Surrogate-model predictions

3C-SiC, As on interstitial sites carrying total charge -1 by ML-r2SCAN → migration energy 1.77 eV
Al2O3 (R-3c), W interstitial in the +6 charge state, corundum by ML-estimated r2SCAN → migration barrier 5.01 eV
ZnTe (F-43m), vacancy-mediated Sb diffusion, zinc-blende, on Zn's site, paired with a vacancy of Zn, charge +1 by surrogate r2SCAN → migration barrier 1.65 eV
GeO2, +1 state of Bi_i, α-quartz by ML-predicted r2SCAN → migration barrier 0.79 eV